Surrogate-model predictions for real and hypothetical materials (not first-principles results).

At the ML-r²SCAN+rVV10 with HSE06 band edges level, Ni on the In site (Ni_{In}) in cubic ordered In0.875Al0.125As (space group F-43m) (at the chemical potential limit most favorable to the defect) (remark: further charges may be stable) shows a midgap formation energy of 1.68 eV.

At the ML model of the study of a defect (r²SCAN, against HSE06's band edges, with one trapped carrier's self-interaction removed) level, Li on the Sr site (Li_{Sr}) in cubic Sr3B2N4 (space group Pm-3m) (remark: further charges may be stable) shows a defect formation energy E_f (EF at midgap, most favorable chemical potentials) of 1.73 eV.

At the ML model of the study of a defect (r²SCAN, against HSE06's band edges) level, Mg on Si's site in SiO2 (space group Ibam) (remark: further charges may be stable) shows a defect formation energy E_f (EF at midgap, most favorable chemical potentials) of 2.85 eV.

At the ML model of the study of a defect (r²SCAN+rVV10, against HSE06's band edges, with one trapped carrier's self-interaction removed) level, Bi on the Sb site (Bi_{Sb}) in monoclinic BiCa2SbO6 (space group P2_1/c) (remark: further charges may be stable) shows a defect formation energy E_f (EF at midgap, most favorable chemical potentials) of 0.38 eV.

According to ML-r²SCAN with HSE06 band edges, Au on the Al site (Au_{Al}) in B1 aluminum nitride (at the chemical potential limit most favorable to the defect) (remark: further charges may be stable) has a midgap formation energy of 6.43 eV.

According to ML-r²SCAN with HSE06 band edges, F on the S site (F_{S}) in tetragonal Al2CS (space group P-4m2) (at the chemical potential limit most favorable to the defect) (remark: further charges may be stable) has a midgap formation energy of 0.27 eV.

According to ML-r²SCAN with HSE06 band edges, S on the F site (S_{F}) in orthorhombic Bi2Mg6YO9F3 (space group Pnma) (at the chemical potential limit most favorable to the defect) (remark: further charges may be stable) has a midgap formation energy of 2.88 eV.

According to ML-r²SCAN with HSE06 band edges, H on the Ac site (H_{Ac}) in trigonal Ac2H2SeS (space group P-3m1) (at the chemical potential limit most favorable to the defect) (remark: further charges may be stable) has a midgap formation energy of 3.61 eV.